# Output of a DFT surrogate for known or invented materials

tetragonal Sc-Ni-Al compound Sc<sub>2</sub>Ni<sub>2</sub>Al (space group #127); ML-r²SCAN; mean linear thermal expansion at 300 K: 11.7 ppm/K
Ca5Cu2O8 (space group I4/mmm); ML-r2SCAN+U; shear modulus: 57 GPa
rhombohedral MoTe<sub>2</sub> (molybdenum telluride) (space group #160), nitrogen-on-tellurium substitution, under the most favorable growth conditions for the defect; ML-r2SCAN+rVV10 with HSE06 band edges (remark: further charges may be stable); formation energy with Fermi level in mid gap: 1.36 eV
monoclinic PbHf<sub>7</sub>C<sub>16</sub>N<sub>32</sub> (10-1) (space group #5); ML-r²SCAN; ionization potential: 6.23 eV
monoclinic W<sub>3</sub>Al<sub>2</sub>Ge<sub>4</sub> (tungsten aluminum germanide) (space group #5); ML-r²SCAN; formation energy: -0.02 eV/atom
monoclinic Al<sub>2</sub>Ca<sub>3</sub>As<sub>2</sub>Te<sub>2</sub> (space group #12); ML-HSE; predicted band gap: 1.35 eV
rhombohedral Sr<sub>3</sub>WO<sub>6</sub> (strontium tungsten oxide) (space group #148), tungsten interstitial, under the most favorable growth conditions for the defect; ML-r2SCAN with HSE06 band edges (remark: further charges may be stable); formation energy with Fermi level in mid gap: 1.31 eV
moskvinite-(Y) (YNa<sub>2</sub>KSi<sub>6</sub>O<sub>15</sub>), palladium-on-silicon substitution; ML-DD-RSH-CAM (remark: further charges may be stable); transition level above valence band (0/-1): 5.16 eV